Approximate values from a learned model for materials that may not exist

At the ML-r²SCAN+rVV10 level, C10H14Cl2N10O [P2/c] shows an effective mass of a hole (m*h) of 8.0 m0.

According to ML-r²SCAN+U+rVV10, Rb2NiCl4 [P42/mmc] has an effective mass of a hole (m*h) of 5.6 m0.

At the ML-r2SCAN meta-GGA level, BaTiSbS6 [P-1] shows an effective mass of a hole (m*h) of 2.51 m0.

According to ML-r2SCAN meta-GGA, double perovskite BiLaSr2O6 has an effective mass of a hole (m*h) of 3.9 m0.

At the ML-r2SCAN meta-GGA level, BaCa2B9H3O18 [I4/mmm] shows an effective mass of a hole (m*h) of 6.5 m0.

At the ML-r2SCAN meta-GGA level, PbYCuS3 [Pnma] shows an effective mass of a hole (m*h) of 1.58 m0.

At the ML-r²SCAN+U level, tetragonal CuSiBO4 [I-4, tetragonal] shows an effective mass of a hole (m*h) of 12.9 m0.

At the ML-r2SCAN meta-GGA level, tetragonal Au2CdO4 [I41/amd, tetragonal] shows an effective mass of a hole (m*h) of 2.31 m0.

According to ML-r2SCAN meta-GGA, monoclinic YbKAs2O7 [P21/c, monoclinic] has an effective mass of a hole (m*h) of 18.9 m0.

According to ML-r²SCAN+rVV10, triclinic LaKGeTeSe2 [P-1, triclinic] has an effective mass of a hole (m*h) of 1.65 m0.

At the ML-r²SCAN+rVV10 level, monoclinic Ga2Sr3Sb4 [C2/c, monoclinic] shows an effective mass of a hole (m*h) of 0.245 m0.

At the ML-r²SCAN+rVV10 level, monoclinic Ta2TiO7 [C2/c, monoclinic] shows an effective mass of a hole (m*h) of 3.13 m0.